A fitted model's guesses for materials that may not exist.

We ran ML-HSE06 on ZrW2O8 in C2/m and found that its high-frequency dielectric constant ε<sub>∞</sub> is 3.7.

We ran ML-HSE06 on BaSc<sub>2</sub>(As<sub>2</sub>O<sub>7</sub>)<sub>2</sub> in P-1 and found that its high-frequency dielectric constant ε<sub>∞</sub> is 2.9.